Estimated by a model fitted to DFT

formula; method; remark; work of separation [J/m²]
cubic PrB6 (111)/hexagonal Mo2GaC (0001) junction; surrogate r2SCAN+rVV10; -; 4
cubic ScB12 (111)/hexagonal GaS (0001) junction; surrogate r2SCAN+rVV10; this method failed a lab check: work of separation; 0.3
TiAl (101)–Pd2Si (11−21) (Fe2P structure) interface; surrogate r2SCAN+rVV10; this method has passed no lab check, and failed one on pairs that react; 3.5
I-42d AgInTe2(001) on Fm-3m LiF(100); surrogate r2SCAN+rVV10; -; 0.1
Ru (0001)–MoSi2 (110) (molybdenum disilicide structure) interface; surrogate r2SCAN+rVV10; this method has passed no lab check, and failed one on pairs that react; 4.8
hexagonal BaNiO3 (10-10)/cubic GaSb (110) junction; surrogate r2SCAN+rVV10; -; 0.3
hexagonal Zr (10-10)/rhombohedral Pt2Te3 (0001) junction; surrogate r2SCAN+rVV10; -; 2.5
β-W (111)/trigonal La2O3 (0001) junction; surrogate r2SCAN+rVV10; this method failed a lab check: work of separation; 2.8
cubic TiW (111) [bcc (111)]/hexagonal Mo2GaC (0001) junction; surrogate r2SCAN+rVV10; -; 5.1
Pnma Sr3GeO(100) on Pnma GdAlO3(100); surrogate r2SCAN+rVV10; -; 0.9
fluorite-type PrH2 (111)/body-centered tetragonal In (101) junction; surrogate r2SCAN+rVV10; -; 1.2
Fm-3m Al(110) on P-3m1 Nd2O3(0001); surrogate r2SCAN+rVV10; this method failed a lab check: work of separation; 1.1
P4/mbm Ta3B2(111) on P4/mbm Nb3B2(111); surrogate r2SCAN+rVV10; -; 7.3
aragonite-type LaBO3 (101)/rock-salt TbN (100) junction; surrogate r2SCAN+rVV10; -; 1.2
P3112 V6C5(0001) on Pm-3m ZrRu(111); surrogate r2SCAN+rVV10; -; 4.4
β-W (100)/cubic La (100) junction; surrogate r2SCAN+rVV10; -; 3.6